BaGa2Si2 (Cmcm) | ML-r2SCAN | formation energy -0.4 eV per atom
MnFeAl2(411) surface (I-4m2) | ML-r2SCAN | work function 4.4 eV
a-Al9In8S83 | ML-r2SCAN+rVV10 (remark: a learned potential made the glass) | formation energy -0.3 eV/atom
Cr(110)–TeO2(101) interface | ML-r2SCAN+rVV10 with HSE06 band edges | electron barrier 1.6 eV
LaTc4P2(010) surface (Cmmm) | ML-RPBE | adsorption energy of N by RPBE -0.2 eV
Sc3WRe5 (R-3m) | ML-r2SCAN | estimated band gap 0.0 eV
GeTi2O6 (Pmc21) | ML-DD-r2SCANH with spin-orbit coupling | estimated band gap 4.6 eV
ScLu2B2N2 (P63/mmc) | ML-r2SCAN | formation energy -1.5 eV per atom
Fm-3m NaF(100)/P21/c BaO2H2(001) junction | ML-r2SCAN+rVV10 (remark: this method failed a lab check) | work of separation 0.5 J/m²
MgSe (Fm-3m), Sb incorporated on the Se sublattice | ML-DD-RSH-CAM (remark: further charges may be stable) | transition level above valence band (0/-1) 1.5 eV
GaTe homobilayer | ML-r2SCAN+rVV10 (remark: this method failed a lab check) | work of separation 0.23 J/m²
La3Pt3S (Cmcm) | ML-r2SCAN | formation energy -1.5 eV per atom
Nb2IrAu (Fm-3m) | ML-r2SCAN, from the Fermi surface | mean plasma frequency 6.6 eV
a-SiO2/a-HfO2 interface with ZrO_x interlayer | ML-r2SCAN (remark: a learned potential made the glass; this method failed a lab check; the HfO2 is largely crystalline) | threshold shift -0.09 V
film of RhGe on GaN(000-1) | ML-r2SCAN | interface energy 1.7 J/m²
β-(Al0.625Ga0.375)2O3/β-Al0.5In0.25Ga1.25O3 heterostructure, pseudomorphic on β-Al1.25In0.25Ga0.5O3(010) | an ML model of a dielectric-dependent hybrid + spin-orbit coupling (remark: this method failed a lab check) | hole barrier from the first layer into the second -0.2 eV
ScCu3O2(SeO3)2Cl (Pmmn) | ML-r2SCAN and HSE06 | electronic permittivity 3.8
a-Si0.48P0.33Mg0.19O1.562N0.276 | ML-r2SCAN+rVV10 (remark: a learned potential made the glass) | density 2.6 g/cm³
Ba3CeTh2AgP7 (C2/m), Ag-site vacancy, optimal growth conditions for forming the defect | ML-r2SCAN+rVV10 with HSE06 band edges (remark: further charges may be stable) | formation energy with Fermi level in mid gap 0.7 eV
Y4MnRh3O12 (P-1), migration of the O vacancy, path: the easiest | ML-r2SCAN on a learned potential's paths | migration barrier 1.1 eV
Sr2Nb2O5N (P4/mmm), neutral Nb-site vacancy, niobium chemical potential at its upper limit | ML-r2SCAN | formation energy 2.4 eV
amorphous Hf70La30 oxynitride with 30% N | ML-r2SCAN+rVV10 (remark: a learned potential made the glass) | formation energy -3.1 eV/atom
Ba3Gd2MoO9 (P-3m1), at a temperature of 300 K | ML-r2SCAN | isotopically pure lattice thermal conductivity 1.9 W/(m K)
YRhAg2 (I4/mmm) | ML-r2SCAN | plasma frequency 4.1 eV